Surrogate-model predictions (not calculations):

amorphous cobalt-yttrium-iron-phosphorus alloy (38 at.% Co, 24 at.% Y, 20 at.% Fe and 18 at.% P) | ML-r2SCAN meta-GGA (remark: a learned potential made the glass) | mass density ρ_m 6.3 g cm⁻³
diamond (100)/ScAg₄ interface | ML-r²SCAN with HSE06 band edges (remark: this method failed a lab check) | n-type Schottky barrier 4.2 eV
AgSc2O2(PO4) in Pna21 | ML-HSE06 hybrid DFT | predicted VBM–CBM gap 4.5 eV
cubic Mg₃₁ZnO₃₂ in No. 221 | ML-r²SCAN+U and HSE06 | static ε_r 10
SiO₂/HfO₂ (amorphous, dipole layer: Ga oxide) | ML-r2SCAN meta-GGA (remark: a learned potential made the glass; this method failed a lab check; the HfO2 is largely crystalline) | shift in threshold voltage 0.13 V
amorphous Hf79B8Al7Zr6 oxide | ML-r²SCAN+rVV10 (remark: a learned potential made the glass) | mass density ρ_m 8.5 g cm⁻³
Fm-3m DyH2(110) on P-4m2 Sn3Ga(110) [diamond structure (100)] | ML-r²SCAN+rVV10 (remark: this method failed a lab check) | ideal work of separation (W_sep) 1.7 J/m2
amorphous As33Se45Ta15S7 | ML-r²SCAN+rVV10 (remark: a learned potential made the glass) | Young's modulus (Y) 24 GPa
trigonal Mg₂N₂S in No. 164, (101̄0) surface, from the bulk band edges | ML-HSE06 hybrid DFT | ionisation energy 5.6 eV
Hf9Sc2InHg6C7 in P63/mmc | ML-DFT (PBEsol) | bulk modulus B 135 GPa
AlSb (001)/TaNi₂ interface | ML-r2SCAN meta-GGA | interfacial energy γ 0.8 J/m2
amorphous SiO2/HfO2 with an oxide layer of 50% Ga and 50% Ca | ML-r2SCAN meta-GGA (remark: a learned potential made the glass; this method failed a lab check; the HfO2 is largely crystalline) | shift in threshold voltage -0.45 V